Estimates, from a fitted model

For each compound: ML-estimated linear expansion coefficient [10⁻⁶/K]; ML-estimated volume per atom [Å³ per atom]
NbTlSi3O9 is 5.8 14.71
K2Co2(SO4)3 is 17.0 13.20
GdGe3Pt6Rh2 is 9.5 15.94
Fm-3m Hf2Dy2S7 is 10.3 21.4
Ni2Ge is 14.7 11.61
RbTi2Ge is 18.0 26.5
Gd4GeC4 is 9.7 17.48
Sn3Ge4 is 6.4 27.3
Ti2.6Cr0.4 is 9.1 16.76
Nb0.97Co0.03C0.94 is 7.7 11.12
SrHo2HgSe5 is 12.3 26.5
KHfBiC2O8 is 11.6 13.90
Sr1.95Ca0.05Bi2O5 is 13.6 17.68
Fm-3m ZrC0.576N0.384 is 7.0 12.61
Fe0.03Ru0.97O2 is 6.1 10.37
ZnPdWO6 is 9.0 10.98
Cmc21 BrN is 40.1 27.9
Ba0.9Sn0.1F2 is 19.9 18.98
K3GdMo2PdO10 is 17.7 16.81
Sm2WC2 is 7.7 16.80
TiSiO4 is 4.9 10.76
Fm-3c YBe13 is 8.7 9.57
AlV6AsC4 is 9.7 10.92
AlMnF2 is 13.0 12.92
VH6NO4 is 22.3 8.95
LiNO2 is 33.7 11.09
Eu9F7O19Se6Ta6 is 10.0 15.57
MgZn3Re6TeO28 is 12.2 15.71
CaGe5 is 14.3 21.0
Ca3NbAs3O is 15.3 23.7
Ca0.95Ba0.05Ag0.95O is 15.8 17.13
Ti6Si2Al is 10.2 16.07